Machine-learning estimates, not calculations

1. film of cubic PtAl(111) on rhombohedral MgAl2Se4(0001): ML-r²SCAN+rVV10 (remark: this method failed a lab check: work of separation) work of separation per unit area 0.89 J m⁻²
2. film of MgCu2-type ScNi2(100) on face-centered cubic Au(100): ML-r²SCAN+rVV10 work of separation per unit area 3.36 J m⁻²
3. Pm-3m ErMg(100) on Fm-3m LiF(100): ML-r²SCAN+rVV10 (remark: this method failed a lab check: work of separation) work of separation per unit area 0.53 J m⁻²
4. I41md NbP(001) on P63/mmc AuSn(0001): ML-r²SCAN+rVV10 work of separation per unit area 3.21 J m⁻²
5. Pa-3 PtAs2(100) on Fd-3m Si(100): ML-r²SCAN+rVV10 work of separation per unit area 2 J m⁻²
6. Cmcm LaRh(010) on Cmc21 Rb2Se3(110): ML-r²SCAN+rVV10 (remark: this method failed a lab check: work of separation) work of separation per unit area 1.7 J m⁻²
7. film of body-centered cubic Nb(110) on D03 Fe3Si(100): ML-r²SCAN+rVV10 work of separation per unit area 4.83 J m⁻²
8. film of body-centered cubic Li(110) on cubic Pd3Sn(111): ML-r²SCAN+rVV10 work of separation per unit area 2.22 J m⁻²
9. film of hexagonal AlN(11-20) on layered perovskite Ca3Ti2O7(110): ML-r²SCAN+rVV10 work of separation per unit area 2.16 J m⁻²
10. film of matlockite-type NdOCl(001) on hexagonal LaSeF(10-14): ML-r²SCAN+rVV10 work of separation per unit area 0.64 J m⁻²
11. film of cubic LiCl(100) on hexagonal Sc2O2S(0001): ML-r²SCAN+rVV10 work of separation per unit area 0.29 J m⁻²
12. film of cubic Ca(111) on hexagonal ScTe(10-13): ML-r²SCAN+rVV10 work of separation per unit area 1.22 J m⁻²
13. film of orthorhombic Ni3B(010) on hexagonal LaGa2(0001): ML-r²SCAN+rVV10 work of separation per unit area 3.92 J m⁻²
14. film of trigonal Ti2O(10-10) on hexagonal MoSe2(0001): ML-r²SCAN+rVV10 (remark: this method failed a lab check: work of separation) work of separation per unit area 1.95 J m⁻²
15. film of tetragonal Sr2Nb5O9(001) on cubic TiC(100): ML-r²SCAN+rVV10 work of separation per unit area 2.71 J m⁻²
16. Al(001) on B2O3(01−11) (trigonal boria structure): ML-r²SCAN+rVV10 (remark: this method failed a lab check: a work of adhesion's change between two substrates) interface separation energy 0.21 J m⁻²